Output of a DFT surrogate for materials that may not exist (not calculations)

Sb₆P₃O₂₆ in P2/c
functional: ML-DFT (r2SCAN)
bulk modulus: 73 GPa

Ga₀.₇₅In₀.₂₅As/In₀.₁₂₅Al₀.₃₁₂₅Ga₀.₅₆₂₅As₀.₅₆₂₅Sb₀.₄₃₇₅ heterojunction (substrate: GaAs(001))
functional: ML-HSE06 with spin–orbit coupling
remark: this method failed a lab check
electron barrier from the first layer into the second: 0.5 eV

U₃Al₆B₆As₆C₂ in C222
functional: ML-DFT (r2SCAN)
bulk modulus: 119 GPa

lanthanum iridium silicide (La₄Ir₉Si₂) in P3̄m1, (101̄1) surface plane
functional: ML-r2SCAN+rVV10
surface energy: 2.1 J/m2